Estimated by a model fitted to DFT

crystal; theory; remark; work of separation [J/m^2]
calcium magnesium nitride (10-11) with an indium(101) overlayer; ML-estimated r2SCAN+rVV10; this method failed a lab check: work of separation; 0.84